Predictions of a model fitted to DFT for real and hypothetical materials:

ML-DFT-r2SCAN gives Th2Zn17-type Sm2Zn17 a shear modulus of 64 GPa.
ML-r2SCAN with hybrid band edges gives the 4H-SiC/a-Tm0.9Zn0.1O1.45 interface (remark: a learned potential made the glass; this method failed a lab check; 4f levels left out) an electron barrier of -0.2 eV.
ML-DFT-r2SCAN predicts that PtSb deposited on GaAs(001) has an interface energy of 0.7 J/m².
ML-r2SCAN+U gives Cu1 Li1 Mn1 O4 (Imma) a bulk modulus of 135 GPa.
ML-DFT-r2SCAN predicts that the (100) face of cubic PdSe2 has an adsorption energy of H by r2SCAN of 0.3 eV.
ML-r2SCAN+rVV10 gives amorphous Ge10Sb41Te49 (remark: a learned potential made the glass) a formation energy of 0.0 eV/atom.
ML-r2SCAN0 gives In2Mo3O12 (R-3c) (remark: without LO-TO splitting) a highest zone-center phonon frequency of 1055 cm-1.
an ML model of the study of adsorption in HSE06+D4 (starting from r2SCAN's structures) predicts that the (001) face of Mn3 S1 (Cmcm) has an adsorption energy of H2O by HSE06+D4 of -0.7 eV.
ML-DFT-r2SCAN gives Ge1 Na1 O6 Pb1 Ta1 (F-43m) an electronic permittivity by r2SCAN of 5.1.
an ML model of a dielectric-dependent hybrid+SOC gives a β-Al0.75In0.25GaO3/β-Al1.5In0.25Ga0.25O3 heterostructure on a (010) β-In0.5Ga1.5O3 substrate (remark: this method failed a lab check) a hole barrier from the first layer into the second of 0.2 eV.
ML-r2SCAN+rVV10 with HSE06 band edges gives Cu3TaSe4(110) (P-43m) contacted by PtGe2(101) (Pnnm) (remark: this method failed a lab check) an electron barrier of 1.3 eV.
ML-PBEsol+U gives spinel ZnSc2S4 a static dielectric constant of 16.
ML-DFT-r2SCAN gives As1 Ca4 I5 (C2/m) a mean electron effective mass of 0.5 m_e.
ML-DFT-r2SCAN gives the point defect Vac_O^× in Bi1 Cr15 K16 O48 (Pm) (O-rich conditions) a formation energy of 1.7 eV.
ML-HSE06+SOC gives a Cd0.4375Mg0.5625S0.5Se0.5/In0.125Ga0.875As heterostructure on a (110) Si0.21875Ge0.78125 substrate (remark: this method failed a lab check) an electron barrier from the first layer into the second of -0.1 eV.
ML-DFT-r2SCAN predicts that ScAu deposited on ZnO(0001) has an interface energy of -4.1 J/m².
ML-HSE06+SOC predicts that a Hg0.4375Zn0.0625Cd0.5Te/In0.1875Al0.8125As0.4375Sb0.5625 heterostructure on a (001) AlAs0.5Sb0.5 substrate (remark: this method failed a lab check) has a hole barrier from the first layer into the second of 0.4 eV.
ML-r2SCAN+rVV10 predicts that Cs5BaCr2Sn2S9 (P1) has an estimated band gap of 0.7 eV.
ML-DFT-r2SCAN predicts that a neutral O vacancy in BaAs2O6 (P212121) (O-rich) has a formation energy of 2.3 eV.
ML-r2SCAN+rVV10 gives the (001) face of Se2 Te1 (C2/m) (from the bulk band edges) an ionization energy of 5.0 eV.
ML-r2SCAN+rVV10 predicts that SnF3(100) (Fm-3m) grown on BaZrO3(110) (Pm-3m) (remark: this method failed a lab check) has a work of separation of 1.4 J/m².
ML-DFT-r2SCAN predicts that NbB on InAs(110) has an interface energy of 1.6 J/m².
ML-DFT-r2SCAN predicts that a neutral O vacancy in BaZrO3 (R-3m) (O-rich) has a formation energy of 6.7 eV.
ML-HSE06+SOC predicts that CdS0.25Te0.75/Cd0.6875Mg0.3125Te on CdTe(001) (remark: this method failed a lab check) has a hole barrier from the first layer into the second of 0.1 eV.
ML-r2SCAN+rVV10 predicts that the (010) face of N4 Sr3 Te1 (C2/m) has an ionization energy of 2.9 eV.
ML-r2SCAN+rVV10 predicts that Ba8 Cd16 S7 Se32 Te1 Zn16 (P-4m2) has a formation energy of -1.1 eV/atom.
ML-r2SCAN+rVV10 with HSE06 band edges predicts that the HgI2(001) (P42/nmc)/CdZnTe2(100) (P-4m2) [zincblende (110)] heterojunction has a valence offset (film less substrate) of -1.0 eV.
ML-r2SCAN+rVV10 predicts that amorphous Hf0.43La0.31Al0.26O0.686N0.686 (remark: a learned potential made the glass) has a formation energy of -2.6 eV/atom.
ML-r2SCAN+rVV10 gives LaSnSe3 (P21/c) a mean lattice thermal conductivity with one isotope of each element at 300 K by the Boltzmann equation in r2SCAN of 0.7 W/(m K).
ML-r2SCAN+rVV10 gives monolayer GaTe/Ag(100) a unrelaxed work of separation of 0.6 J/m².
ML-DFT-r2SCAN predicts that RbCr3O6 (P41) has an estimated band gap of 0.1 eV.
ML-DFT-r2SCAN gives the (10-14) face of Ga2 La1 (P63/mmc) a work function of 3.3 eV.